| crystal | symmetry | case | theory | remark | result |
|---|---|---|---|---|---|
| TaBe8Sn7As16 | I-4 | Be vacancy | ML-HSE06 hybrid DFT | further charges may be stable | (0/1-) charge transition level above the VBM 0.22 eV |
| cubic LiCrN | F-43m | - | ML-r2SCAN meta-GGA | - | E_form -0.48 eV atom⁻¹ |